{"formula": "ZnAgAsS3(010) slab", "sg": "Cc, monoclinic", "xc": "ML-r²SCAN+rVV10", "ionisation energy [eV]": 5.88}
{"formula": "Rh2Sc2Ge", "sg": "C2/c, monoclinic", "case": "neutral V(Sc), Sc-rich chemical potentials", "xc": "ML-DFT (r2SCAN)", "formation energy E_f [eV]": 2.88}
{"formula": "CrMo4Ta5", "sg": "P4/mmm, tetragonal", "xc": "ML-DFT (r2SCAN)", "plasma frequency [eV]": 6.42}
{"formula": "Pm-3m LaZn(111) on P63/mmc GaS(0001)", "xc": "ML-r²SCAN+rVV10", "remark": "this method failed a lab check", "W_sep [J/m²]": 1.31}
{"formula": "monolayer antimonene supported on Pt(111)", "xc": "ML-r²SCAN+rVV10 with HSE06 band edges", "remark": "this method failed a lab check", "n-type barrier height [eV]": 0.98}
{"formula": "In3AlCl6", "sg": "Cmc21", "case": "Co on Al's site", "xc": "ML-hybrid DFT (HSE06)", "remark": "further charges may be stable", "(0/+1) CTL above the VBM [eV]": 0.01}
{"formula": "I4/m Ti5Se4(100) on Fm-3m HfC(100)", "xc": "ML-r²SCAN+rVV10", "remark": "this method failed a lab check", "W_sep [J/m²]": 0.88}
{"formula": "Bi3Ga2LaSr2Te6S5", "sg": "P-1, triclinic", "xc": "ML-r²SCAN and r²SCAN+rVV10", "optical permittivity ε_opt": 10.0}